Rough figures, taken from calculations and perturbed at random.

In the case of the Ta_Hf defect in HfZrO₄ (Pc, an ordered alloy) (remark: some electrons of Ta_Hf(-3) may be the host's own; some electrons of Ta_Hf(-4) may be the host's own), the E(3−/4−) - E_VBM from approximate HSE06 hybrid DFT is 5.7 eV.
Within approximate HSE06 hybrid DFT, the binding energy (positive = bound) for F_O⁺ + F_O⁺ ⇌ (F_O-F_O)²⁺ for the F_O–F_O complex in monoclinic ZrO₂ comes to -0.02 eV.
Next is P substituting for Ge at the interface between GaAs and the Ge(110) substrate (1.46×10¹⁴ per cm²), where approximate r2SCAN meta-GGA puts the segregation energy from bulk Ge at about -0.13 eV.
Result for vacancy-assisted diffusion of substitutional Zr on Mo sites in bcc Mo, approximate r2SCAN meta-GGA level, diffusion activation energy: 4.3 eV.
For Si dissolved in Ag at 550 K, we find the approximate r2SCAN meta-GGA E_seg at the most stable site to be about -0.76 eV.
Q: What is the approximate r2SCAN+rVV10 ideal work of separation for P-6m2 WN(0001) on P63/mmc Zr2N2S(0001) (remark: this method failed a lab check: work of separation)? A: about 3.70 J/m2.
Evaluating the segregation energy from bulk In₀.₅Ga₀.₅P for interfacial P-site O in the In₀.₅Al₀.₅P/In₀.₅Ga₀.₅P(001) heterostructure (1.55×10¹⁴ per cm²) with approximate r2SCAN meta-GGA gives -0.91 eV.
Turning to interfacial N-site Se in the In₀.₂₅Ga₀.₇₅N/GaN(0001) heterostructure (2.85×10¹⁴ per cm²), the approximate HSE06 hybrid DFT segregation energy from bulk In₀.₂₅Ga₀.₇₅N amounts to about -0.2 eV.
Result for Cd in place of Al, Ga or In at the interface of In0.5Al0.5As on In0.5Ga0.5As(001) (1.44×10¹⁴ per cm²), approximate HSE06 hybrid DFT level, segregation energy from bulk In₀.₅Al₀.₅As: -0.13 eV.
The binding energy (positive = bound) for neutral pair from neutral constituents that approximate HSE06 hybrid DFT assigns to the Sr_Hf–Sr_Hf complex in HfO₂ (Pca2₁) is about 0.12 eV.
According to approximate HSE06 hybrid DFT, the E(+/0) - E_VBM for B on Si's site next to La on Hf's site in HfSiO4 (I41/amd) (remark: the host may rearrange around B_Si–La_Hf(+1)) equals about 0.46 eV.
For the electron barrier from the first layer into the second layer of the Si₁₋ₓGeₓ (x = 0.53125)/Si₁₋ₓGeₓ (x = 0.75) interface, strained to Si₀.₂₅Ge₀.₇₅ (001), approximate HSE06 + spin-orbit coupling yields -0.11 eV.
What does approximate r2SCAN meta-GGA give for the segregation energy from bulk InP of Se in place of As or P at the interface of In0.5Al0.5As on InP(001) (0.72×10¹⁴ per cm²)? about 0.03 eV.
Checked the approximate HSE06 hybrid DFT metastable E_CBM - E(4+/3+) for the Cl_O–Nb_Zr complex in monoclinic ZrO₂ and got about 4.5 eV.
Within approximate HSE06 hybrid DFT, the metastable E(2+/+) - E_VBM for the Be_Ga–Vac_N complex in wurtzite GaN comes to about 1.47 eV.
